Estimated by a model fitted to DFT

monoclinic HfO2 (space group P21/c), B substituting for Hf next to a Ca atom occupying a Hf site | surrogate HSE06 | equilibrium binding energy at the host's own trapped hole's level: 1.42 eV